Surrogate-model predictions

Compound, Functional, Remark, Work of separation (WoS) [J/m²]
orthorhombic PtGe2 (010)/tetragonal Sn (101) interface, ML-estimated r²SCAN+rVV10, -, 1.6
TaN (10-11) [P-6m2]/tetragonal Sr2TiO4 (001) interface, ML-estimated r²SCAN+rVV10, this method failed a lab check: work of separation, 2.6